amorphous SiO2-P2O5-CaO-Sc2O3 (17.6 mol% CaO, 10.6 mol% P2O5 and 7.1 mol% Sc2O3, balance SiO2) | ML-r²SCAN (remark: a learned potential made the glass) | static dielectric constant ε0 6.18
B11H9ClN2O2 (space group P-1) | ML-r²SCAN+rVV10 | mh* 10.5 m₀
orthorhombic CuCeRbS3 (space group Cmcm, orthorhombic) | ML-r²SCAN+rVV10 | mh* 2.45 m₀
monoclinic Si13As9 (space group C2/m, monoclinic) | ML-HSE | predicted Eg 1.43 eV
cubic AlCoY2 (space group Fm-3m, cubic), (110) surface | ML-RPBE | E_ads(Cl) from RPBE -2.55 eV
amorphous La0.58Y0.33Al0.09OxNy (N/(N+O) = 0.35) | ML-r²SCAN+rVV10 (remark: a learned potential made the glass) | density (d) 5.63 g/cm³
tetragonal Cu3Al2Li2Si2 (space group I4/mmm, tetragonal) | ML-r²SCAN, quasi-harmonic to first order | αV/3 at 300 K (r2SCAN) 17.9 ppm/K
Zr2CSc (space group P4/mmm), (100) surface | ML-r²SCAN | specific surface energy 1.56 J m⁻²
rhombohedral Zn2YSbO6 (space group R3, rhombohedral), (0001) surface | ML-r²SCAN | ionization potential (IP) 6.58 eV
rhombohedral SnCdF6 (space group R-3, rhombohedral), oxygen-for-fluorine substitution | ML-HSE (remark: further charges may be stable) | (0/1−) thermodynamic transition level above the valence band edge 4.19 eV
film of RuAl(110) on GeO2(110) (rutile type) | ML-r²SCAN+rVV10 (remark: this method failed a lab check) | interfacial cleavage energy 1.60 J m⁻²
rhombohedral AgTl4I5 (space group R3m, rhombohedral) | ML-r²SCAN+rVV10 | mh* 0.90 m₀